Machine-learning estimates for known or invented materials (not simulated directly)

[ML-DD-RSH-CAM] GeS2 (P21/c), Sb on Ge's site (remark: further charges may be stable): (+/0) level relative to the valence band maximum = 2.37 eV
[ML-DFT-HSE06] AlAgSe2 (I-42d), substitutional bromine on the selenium site (remark: further charges may be stable): (+/0) level relative to the valence band maximum = 2.30 eV
[ML-r2SCAN+rVV10 with HSE06 band edges] ErNaCs2F6 (Fm-3m), antisite erbium on the sodium sublattice (remark: further charges may be stable; 4f levels left out): (+/0) level relative to the valence band maximum = 7.72 eV
[ML-DD-RSH-CAM] HgBe2S3 (Fdd2), F on S's site (remark: further charges may be stable): (+/0) level relative to the valence band maximum = 2.53 eV
[ML-r2SCAN with HSE06 band edges] LiC2O2 (C2/m), substitutional fluorine on the oxygen site (remark: further charges may be stable): (+/0) level relative to the valence band maximum = 1.75 eV
[ML-DFT-HSE06] ZrBaN2 (P4/nmm), substitutional oxygen on the nitrogen site (remark: further charges may be stable): (+/0) level relative to the valence band maximum = 2.09 eV
[ML-DFT-HSE06] Hf2N2S (Immm), substitutional chlorine on the sulfur site (remark: further charges may be stable): (+/0) level relative to the valence band maximum = 2.82 eV
[ML-r2SCAN with HSE06 band edges] MoErO4Cl (C2/m), substitutional zirconium on the erbium site (remark: further charges may be stable; 4f levels left out): (+/0) level relative to the valence band maximum = 2.62 eV
[ML-r2SCAN with HSE06 band edges] V3BiSr2O11 (P-1), substitutional molybdenum on the vanadium site (remark: further charges may be stable): (+/0) level relative to the valence band maximum = 3.03 eV
[ML-r2SCAN with HSE06 band edges] La2GaN3 (C2/c), Zr on La's site (remark: further charges may be stable): (+/0) level relative to the valence band maximum = 2.51 eV
[ML-r2SCAN+rVV10 with HSE06 band edges] Mg2P2Se6 (R-3), substitutional nitrogen on the selenium site (remark: further charges may be stable): (+/0) level relative to the valence band maximum = 0.13 eV
[ML-DFT-HSE06] Mg2P2O7 (C2/m), substitutional sulfur on the oxygen site (remark: further charges may be stable): (+/0) level relative to the valence band maximum = 1.57 eV
[ML-r2SCAN with HSE06 band edges] NbCu3Se2S2 (Cmm2), substitutional iron on the niobium site (remark: further charges may be stable): (+/0) level relative to the valence band maximum = 0.41 eV
[ML-r2SCAN with HSE06 band edges] CdSi3Bi2O9 (P-31m), oxygen vacancy (remark: further charges may be stable): (+/0) level relative to the valence band maximum = 1.21 eV
[ML-DD-RSH-CAM] PtLa2O4 (Cmce), substitutional chlorine on the oxygen site (remark: further charges may be stable): (+/0) level relative to the valence band maximum = 2.10 eV
[ML-DD-RSH-CAM] CdSnAsP (I212121), P vacancy (remark: further charges may be stable): (+/0) level relative to the valence band maximum = 0.48 eV
[ML-DFT-HSE06] HfS2 (Fd-3m), substitutional niobium on the hafnium site (remark: further charges may be stable): (+/0) level relative to the valence band maximum = 1.04 eV
[ML-DFT-HSE06] Hg2MgS3 (Cmc21), substitutional nickel on the magnesium site (remark: further charges may be stable): (+/0) level relative to the valence band maximum = 0.22 eV
[ML-r2SCAN+rVV10 with HSE06 band edges] Na2GeSe3 (P-1), selenium vacancy (remark: further charges may be stable): (+/0) level relative to the valence band maximum = 0.59 eV
[ML-r2SCAN with HSE06 band edges] In3Ru (P42/mnm), hydrogen interstitial defect (remark: further charges may be stable): (+/0) level relative to the valence band maximum = 0.54 eV
[ML-DFT-HSE06] Be2SrN2 (I4/mcm), substitutional selenium on the nitrogen site (remark: further charges may be stable): (+/0) level relative to the valence band maximum = 3.10 eV
[ML-DFT-HSE06] BaGeO3 (P212121), substitutional phosphorus on the germanium site (remark: further charges may be stable): (+/0) level relative to the valence band maximum = 4.73 eV
[ML-DFT-HSE06] Si (Fd-3m), hydrogen interstitial defect (remark: further charges may be stable): (+/0) level relative to the valence band maximum = 0.78 eV
[ML-r2SCAN with HSE06 band edges] ordered Ga0.2Al0.8As (Imm2), interstitial arsenic (remark: further charges may be stable): (+/0) level relative to the valence band maximum = 0.84 eV